Properties predicted by machine learning for known or invented materials.

TbCu₂Si₂(001) (I4/mmm, no. 139) / ML-RPBE / adsorption energy of N by RPBE: -0.97 eV
Am₄Te₃Se(011̄8) (R3̄m, no. 166) / ML-RPBE / adsorption energy of CO by RPBE: -0.58 eV
Pd₄Au₄Bi(100) (I4/mmm, no. 139) / ML-RPBE / adsorption energy of N by RPBE: 2.02 eV
CaMnO₂(0001) (P3₁21, no. 152) / an ML model of the study of adsorption in HSE06+D4 (starting from r²SCAN's structures) / adsorption energy of S by HSE06+D4: -1.52 eV
Al₅Au₃(221) (Cmmm, no. 65) / ML-RPBE / adsorption energy of CO by RPBE: -0.42 eV
LaAg₂Au₄(110) (I4/mmm, no. 139) / an ML model of the study of adsorption in HSE06+D4 (starting from r²SCAN's structures) / adsorption energy of H by HSE06+D4: -0.18 eV
Ti2Bi (P-62m), (11-21) surface / ML-r2SCAN / adsorption energy of CO by r2SCAN: -3.07 eV
NiSnAs(101) (P2₁/c, no. 14) / an ML model of the study of adsorption in HSE06+D4 (starting from r²SCAN's structures) / adsorption energy of H by HSE06+D4: -0.18 eV
Zr₂Sn₃(111) (Cmce, no. 64) / ML-RPBE / adsorption energy of H by RPBE: -0.41 eV
Y₃AlZn₂In(100) (P4mm, no. 99) / ML-RPBE / adsorption energy of H by RPBE: -0.70 eV
Nb₅W₄Mo(100) (P4/mmm, no. 123) / an ML model of the study of adsorption in HSE06 (starting from r²SCAN's structures) / adsorption energy of H by HSE06: -1.07 eV
Mg₃ZnS₄(101) (I4̄2m, no. 121) / ML-RPBE / adsorption energy of H by RPBE: 1.63 eV
Nb4O5 (Cmmm), (010) surface / an ML model of the study of adsorption in HSE06 (starting from r²SCAN's structures) / adsorption energy of H by HSE06: 0.03 eV
HfMg3 (Immm), (010) surface / an ML model of the study of adsorption in HSE06+D4 (starting from r²SCAN's structures) / adsorption energy of CO by HSE06+D4: -2.14 eV
Y2VTe5Se3 (C2/m), (131) surface / an ML model of the study of adsorption in HSE06+D4 (starting from r²SCAN's structures) / adsorption energy of N by HSE06+D4: 1.13 eV
Ti₂FeCoSb₂(0001) (R3m, no. 160) / ML-r2SCAN / adsorption energy of O by r2SCAN: -2.12 eV